# Approximate values from a learned model for possibly hypothetical materials (not calculations)

Q: What does ML-r²SCAN+rVV10 with HSE06 band edges give for a Cr(110)/MgF2(110) stack?
A: The n-type Schottky barrier is 2.8 eV.

Task: estimate the ML-r²SCAN+rVV10 with HSE06 band edges result for an In(101)/YF3(010) stack.
Answer: n-type Schottky barrier 3.4 eV

Task: estimate the ML-r²SCAN+rVV10 with HSE06 band edges result for a Cu3Au(111)/Bi2O3(−101) stack.
Answer: n-type Schottky barrier 1.6 eV

Q: What does ML-r²SCAN+rVV10 with HSE06 band edges give for CuZn(110) on ZrO2(101) (tetragonal zirconia structure)?
A: The n-type Schottky barrier is 1.6 eV.

Task: estimate the ML-r²SCAN+rVV10 with HSE06 band edges result for Ga(010) on LiGaO2(100) (β-NaFeO2 structure).
Answer: n-type Schottky barrier 1.5 eV

Task: estimate the ML-r²SCAN+rVV10 with HSE06 band edges result for a Pb(111)/Li2SiO3(100) stack.
Answer: n-type Schottky barrier 3.5 eV

Task: estimate the ML-r²SCAN+rVV10 with HSE06 band edges result for a Nb(110)/MgF2(101) stack.
Answer: n-type Schottky barrier 2.7 eV

Task: estimate the ML-r²SCAN+rVV10 with HSE06 band edges result for a Ru(0001)/HfGeO4(001) stack.
Answer: n-type Schottky barrier 2.2 eV